{"compound": "Ca2NAu3", "space_group": "Pmm2, #25", "method": "ML-r²SCAN", "interband ε2 (5 eV)": 5.12}
{"compound": "Sc3As4PtAu4", "space_group": "P4mm, #99", "method": "ML-r2SCAN+rVV10", "interband ε2 (5 eV)": 7.74}
{"compound": "Hf5B12", "space_group": "R-3m", "method": "ML-r²SCAN", "interband ε2 (5 eV)": 8.9}
{"compound": "Co3Mg2CuO8", "space_group": "R3m, #160", "method": "ML-r2SCAN+U", "interband ε2 (5 eV)": 2.74}
{"compound": "ScIn3BiTe8", "space_group": "Pmmn", "method": "ML-r2SCAN+rVV10", "interband ε2 (5 eV)": 8.18}
{"compound": "WPb2Co7Ga", "space_group": "P2/m, #10", "method": "ML-r²SCAN", "interband ε2 (5 eV)": 8.49}
{"compound": "RhSr3", "space_group": "P4/nmm, #129", "method": "ML-r²SCAN", "interband ε2 (5 eV)": 1.81}
{"compound": "SrPd4FeP2", "space_group": "P4/mmm", "method": "ML-r²SCAN", "interband ε2 (5 eV)": 5.52}
{"compound": "ZrBi4In3", "space_group": "P4/mmm", "method": "ML-r²SCAN", "interband ε2 (5 eV)": 4.80}
{"compound": "ZrIr2Ba6", "space_group": "P-31m, #162", "method": "ML-r²SCAN", "interband ε2 (5 eV)": 2.84}
{"compound": "InY3N3", "space_group": "Imm2, #44", "method": "ML-r²SCAN", "interband ε2 (5 eV)": 5.86}
{"compound": "Zn5Ga", "space_group": "P-62m, #189", "method": "ML-r²SCAN", "interband ε2 (5 eV)": 1.72}